Estimated by a model fitted to DFT

According to ML-HSE06 hybrid DFT, Ta on the W site next to La on the W site in tungstenite (tungsten disulphide) (P63/mmc) has an Eb for La(W)× + Ta(W)′ ⇌ (La(W)–Ta(W))′ (isolated defects minus complex) of 0.19 eV.
At the ML-estimated HSE06 hybrid DFT level, Se on the O site next to Sc on the Si site in alpha-quartz silicon dioxide shows an Eb for Sc(Si)′ + Se(O)× ⇌ (Sc(Si)–Se(O))′ (isolated defects minus complex) of 0.31 eV.
According to ML-estimated HSE06 hybrid DFT, an O vacancy defect next to Ga on the O site in m-zirconium dioxide has an Eb for neutral pair from neutral constituents (isolated defects minus complex) of 2.68 eV.
According to ML-predicted HSE06 hybrid DFT, P on a lattice site next to Cl on a lattice site in α-germanium has an Eb for Fermi energy at the valence band edge (isolated defects minus complex) of 0.3 eV.
According to estimated HSE06 hybrid DFT, Li in an interstitial position next to Fe in an interstitial position in zinc-blende aluminum arsenide (F-43m) has an Eb for Fe(i)• + Li(i)• ⇌ (Fe(i)–Li(i))•• (isolated defects minus complex) of -0.22 eV.
At the surrogate HSE06 hybrid DFT level, Mn on the Ga site next to Mn on the Ga site in hexagonal gallium(III) nitride shows an Eb for Mn(Ga)• + Mn(Ga)• ⇌ (Mn(Ga)–Mn(Ga))•• (isolated defects minus complex) of 0.15 eV.
According to estimated HSE06 hybrid DFT, Se on the Si site next to B on the C site in 4H-silicon carbide has an Eb for B(C)′ + Se(Si)• ⇌ (B(C)–Se(Si))× (isolated defects minus complex) of 1.52 eV.
According to ML-predicted HSE06 hybrid DFT, C on the O site next to Ba on the Sn site in rutile stannic oxide has an Eb for Ba(Sn)′′ + C(O)•• ⇌ (Ba(Sn)–C(O))× (isolated defects minus complex) of 2.58 eV.
According to ML-estimated HSE06 hybrid DFT, Ge on the In site next to Ga on the P site in cubic indium(III) phosphide (F-43m) has an Eb for Ga(P)′ + Ge(In)• ⇌ (Ga(P)–Ge(In))× (isolated defects minus complex) of 0.83 eV.
At the ML-predicted HSE06 hybrid DFT level, H in an interstitial position next to Mo on the Ga site in monoclinic gallium(III) oxide shows an Eb for neutral pair from neutral constituents (isolated defects minus complex) of 0.1 eV.
At the surrogate HSE06 hybrid DFT level, an O interstitial next to K in an interstitial position in monoclinic hafnia shows an Eb for neutral pair from neutral constituents (isolated defects minus complex) of 3.34 eV.
According to surrogate HSE06 hybrid DFT, interstitial Fe next to interstitial H in alpha-Al2O3 (R-3c) has an Eb for Fermi energy at mid-gap (isolated defects minus complex) of 0.16 eV.
According to surrogate HSE06 hybrid DFT, Be on Zr's site next to Sr on Zr's site in ZrSiO4 (I41/amd) has an Eb for Be(Zr)• + Sr(Zr)× ⇌ (Be(Zr)–Sr(Zr))• (isolated defects minus complex) of 1.56 eV.
According to estimated HSE06 hybrid DFT, Fe in an interstitial position next to antisite O on the Sn sublattice in romarchite (stannous oxide) has an Eb for Fermi energy at mid-gap (isolated defects minus complex) of 1.04 eV.
At the estimated HSE06 hybrid DFT level, S on the O site next to Re on the In site in IGZO (InGaZnO4) (P2/m) (an ordered alloy) shows an Eb for neutral pair from neutral constituents (isolated defects minus complex) of 0.27 eV.
According to ML-HSE06 hybrid DFT, Li on the Ge site next to Ca on the Ge site in alpha-quartz germania has an Eb for Ca(Ge)′′ + Li(Ge)′′ ⇌ (Ca(Ge)–Li(Ge))′′′′ (isolated defects minus complex) of -1.23 eV.
According to ML-estimated HSE06 hybrid DFT, Y on the Sr site next to Mg on the Ti site in antiferrodistortive STO has an Eb for Mg(Ti)× + Y(Sr)• ⇌ (Mg(Ti)–Y(Sr))• (isolated defects minus complex) of 0.04 eV.
At the surrogate HSE06 hybrid DFT level, Pt on a lattice site next to P on a lattice site in diamond (carbon) shows an Eb for P(C)• + Pt(C)′′ ⇌ (P(C)–Pt(C))′ (isolated defects minus complex) of 2.96 eV.
At the ML-estimated HSE06 hybrid DFT level, P on the O site next to Cl on the N site in disilicon dinitride oxide (Si2N2O) (Cmc21) shows an Eb for Cl(N)× + P(O)′ ⇌ (Cl(N)–P(O))′ (isolated defects minus complex) of 0.51 eV.
At the surrogate HSE06 hybrid DFT level, Sb on Si's site next to Ta on Si's site in beta-Si3N4 (P63/m) shows an Eb for neutral pair from neutral constituents (isolated defects minus complex) of 2.19 eV.
At the ML-estimated HSE06 hybrid DFT level, vanadium in an interstitial position next to Ge on the Ga site in 3C-gallium(III) phosphide shows an Eb for Ge(Ga)• + vanadium(i)× ⇌ (Ge(Ga)–vanadium(i))• (isolated defects minus complex) of 0.14 eV.
According to estimated HSE06 hybrid DFT, Y on the Ca site next to C on the F site in α-calcium fluoride has an Eb for neutral pair from neutral constituents (isolated defects minus complex) of 4.9 eV.
According to ML-estimated HSE06 hybrid DFT, La on Hf's site next to interstitial Cu in HfSiO4 (I41/amd) has an Eb for La(Hf)× + Cu(i)•• ⇌ (La(Hf)–Cu(i))•• (isolated defects minus complex) of 1.27 eV.
According to surrogate HSE06 hybrid DFT, Al on Zn's site next to N on O's site in wurtzite ZnO (P63mc) has an Eb for Fermi energy at mid-gap (isolated defects minus complex) of 0.72 eV.